A fitted model's guesses:

When F on Te's site in LaCuTeS [P21/c] (in the growth that favours it most) is calculated with ML-r2SCAN with HSE06 band edges (remark: further charges may be stable), the formation energy with the Fermi level at midgap is 2.0 eV.

When non-crystalline zirconium aluminum hafnium silicon oxide (Al/(Zr+Al+Hf+Si) = 0.28, Hf/(Zr+Al+Hf+Si) = 0.22, Si/(Zr+Al+Hf+Si) = 0.14) is calculated with ML-r2SCAN+rVV10 (remark: a learned potential made the glass), the Young's modulus is 131 GPa.

When Nd<sub>12</sub>Re<sub>5</sub>C<sub>15</sub> [P-62m, #189] is calculated with ML-PBEsol+SOC, the room-temperature resistivity is 180 μΩ-cm.

When DyNb<sub>2</sub>Ga<sub>4</sub>(112) surface [I4/mmm, #139] is calculated with ML-DFT-r2SCAN, the work function Φ is 3.9 eV.

When K<sub>2</sub>C<sub>2</sub>VAs<sub>3</sub>O<sub>12</sub> [P4mm, #99] is calculated with ML-DFT-r2SCAN, the compression modulus is 34 GPa.

We ran ML-DFT-r2SCAN on a dilute solid solution of gold in fcc palladium and found that its solution energy E<sub>sol</sub> (elemental solute reference) is -0.1 eV.

We ran ML-HSE06+SOC on In0.0625Al0.9375As0.8125P0.1875/Hg0.4375Zn0.5625S on GaAs(001) (remark: this method failed a lab check) and found that its VBO (In<sub>0.0625</sub>Al<sub>0.9375</sub>As<sub>0.8125</sub>P<sub>0.1875</sub> relative to Hg<sub>0.4375</sub>Zn<sub>0.5625</sub>S) is 0.6 eV.

We ran ML-r2SCAN+rVV10 on Cl8I4KRb7SrZn [P2_1/m] and found that its compression modulus is 16 GPa.

We ran ML-DD-RSH-CAM on a vacancy on the sulfur sublattice (V<sub>S</sub>) in AgNi<sub>2</sub>S<sub>4</sub> [P2/m, #10] (remark: further charges may be stable) and found that its (0/1-) acceptor level above the valence band is 0.6 eV.

We ran ML-r2SCAN with HSE06 band edges on Ti<sub>3</sub>Pt deposited on AlGaN<sub>2</sub>(000-1) (remark: this method failed a lab check) and found that its n-type SBH is 1.5 eV.

When a phosphorus-on-indium antisite (P<sub>In</sub>) in KAl<sub>7</sub>In<sub>7</sub>P<sub>15</sub> [P2<sub>1</sub>/c, #14] is calculated with ML-r2SCAN with HSE06 band edges (remark: further charges may be stable), the (1+/0) donor level above the valence band is 0.9 eV.

When tantalum in ruthenium at 650 K is calculated with ML-DFT-r2SCAN, the free energy of solute segregation to grain boundaries is -0.3 eV.

We ran ML-RPBE on BiAgO<sub>2</sub>(01-12) surface [R-3m, #166] and found that its adsorption energy of atomic hydrogen at the GGA-RPBE level is 0.2 eV.

When the junction between GaSb and Cd<sub>0.25</sub>Mg<sub>0.75</sub>S, (001) orientation, at the in-plane lattice constant of In<sub>0.4375</sub>Ga<sub>0.5625</sub>Sb is calculated with ML-HSE06+SOC (remark: this method failed a lab check), the VBO (GaSb relative to Cd<sub>0.25</sub>Mg<sub>0.75</sub>S) is 2.2 eV.

When ThRhBi [F-43m] is calculated with ML-r2SCAN+rVV10, the electron effective mass m* is 0.25 m0.

When Ir3Pb on amorphous SiO2 is calculated with ML-DFT-r2SCAN (remark: a learned potential made the glass), the unrelaxed work of adhesion is 0.1 J/m².

When α-CaF<sub>2</sub>(111) grown on cubic BaSnO<sub>3</sub>(100) is calculated with ML-r2SCAN+rVV10 with HSE06 band edges, the VBO (CaF<sub>2</sub> relative to BaSnO<sub>3</sub>) is -2.9 eV.

When Ca<sub>4</sub>Zn<sub>3</sub>H<sub>14</sub> [P-62m, #189] is calculated with ML-DFT-r2SCAN, the low-frequency dielectric constant is 14.

We ran ML-DFT-PBEsol on Mn<sub>2</sub>Ge<sub>3</sub>Pt<sub>14</sub> [Cmcm, #63] and found that its room-temperature resistivity is 40 μΩ-cm.

When Sr<sub>2</sub>NiNbO<sub>6</sub> [I4/m, #87] is calculated with ML-r2SCAN+U, the compression modulus is 156 GPa.

When SrSi<sub>2</sub>O<sub>3</sub>S<sub>2</sub> [P2<sub>1</sub>/c, #14] is calculated with ML-DFT-r2SCAN, the estimated bandgap energy is 4.4 eV.

When Cu3Au(111) on HfO2(210) (polar orthorhombic hafnia structure) is calculated with ML-r2SCAN+rVV10 with HSE06 band edges, the n-type SBH is 2.8 eV.

We ran ML-r2SCAN+rVV10 with HSE06 band edges on a molybdenum atom occupying a vanadium lattice site (Mo<sub>V</sub>) in InV<sub>3</sub>O<sub>9</sub> [C2/c, #15] (in the growth regime where the defect forms most readily) (remark: further charges may be stable) and found that its formation energy with the Fermi level at midgap is -0.5 eV.

We ran ML-r2SCAN+rVV10 on the (001) surface of C13H11N3O2Os [P-1] and found that its E<sub>surf</sub> is 0.1 J/m².